These notes report only estimates from a machine-learned model of what the named methods would give, not calculations or measurements. Some random noise has been added.

With the ML-predicted HSE06 functional, the sequential binding energy (energy with which the preformed neutral cluster holds one further neutral interstitial) for a monovacancy with one Mg substituted in its first shell in Si (Fd-3m) after capturing Co at an interstitial site works out to 2.7 eV.
Method: ML-predicted HSE06; property: total binding energy (fully separated minus clustered, neutral charge states throughout); structure: a cluster of one Al and two In substituted next to a vacancy in Ge (Fd-3m); value: about 2.39 eV.
The short answer is that the ML-predicted HSE06 binding energy (neutral pair relative to its separate neutral parts, positive if bound) for Zr substituting for Ge next to the Al-on-Si substitution in SiGe, ordered as zinc blende (the real alloy is random) is 0.20 eV.
In ML-predicted HSE06, the binding energy of the added interstitial associated with a complex of one vacancy and three Mg on adjoining lattice sites in Ge after capturing the Au_i defect (remark: all defects neutral) is about 3.3 eV.
The ML-predicted HSE06 total neutral-cluster binding energy for the dopant-decorated vacancy Sn2AlV in Ge is 2.2 eV.
Turning to a vacant site bordered by two Sb in substitutional positions in silicon with an extra Co atom between lattice sites attached, the ML-predicted HSE06 capture energy (drop in energy on adding one neutral interstitial to the neutral cluster) amounts to 3.1 eV.
